Na<sub>2</sub>Sr<sub>2</sub>Ti<sub>5</sub>O<sub>13</sub> in P-1, triclinic by ML-r2SCAN meta-GGA => predicted band gap 3.43 eV
IrZnBi(105) slab in I4/mmm, tetragonal by ML-r2SCAN meta-GGA => surface energy 0.75 J/m2
C7Cs4BrNO3 in P21/c by ML-r2SCAN+rVV10 => formation energy -0.82 eV/atom
CaLaMgTaO<sub>6</sub>(120) slab in P2<sub>1</sub>, monoclinic by ML-r2SCAN meta-GGA => ionization energy 5.89 eV
a-Se<sub>58</sub>S<sub>23</sub>Si<sub>19</sub> by ML-r2SCAN+D3 (remark: a learned potential made the glass) => formation energy -0.24 eV/atom
Pm-3m RuAl(110) on I-42d CuGaS2(110) by ML-r2SCAN+rVV10 (remark: this method failed a lab check) => work of separation 2.12 J/m²
Lu2O3 in Ia-3, Zr on Lu's site by ML-r2SCAN with HSE06 band edges (remark: further charges may be stable) => transition level above valence band (+1/0) 4.73 eV
Ge<sub>1−x</sub>Sn<sub>x</sub> (x = 0.125)–Si<sub>0.78125</sub>Ge<sub>0.15625</sub>Sn<sub>0.0625</sub> heterointerface, (001) orientation, at the in-plane lattice constant of Ge by ML-HSE06 + SOC (remark: this method failed a lab check) => electron barrier from the first layer into the second -0.43 eV